{"formula": "Si(111) contacted by PdCu, with F segregation", "xc": "ML-r2SCAN with HSE06 band edges", "remark": "this method failed a lab check", "Schottky barrier height for electrons [eV]": 0.61}
{"formula": "Si(111) contacted by NbS", "xc": "ML-r2SCAN with HSE06 band edges", "remark": "this method failed a lab check", "Schottky barrier height for electrons [eV]": 0.20}
{"formula": "CdSe(000-1) contacted by TiP", "xc": "ML-r2SCAN with HSE06 band edges", "remark": "this method failed a lab check", "Schottky barrier height for electrons [eV]": 0.12}
{"formula": "ScPt3 on H-terminated diamond(110)", "xc": "ML-r2SCAN with HSE06 band edges", "remark": "this method failed a lab check", "Schottky barrier height for electrons [eV]": 4.91}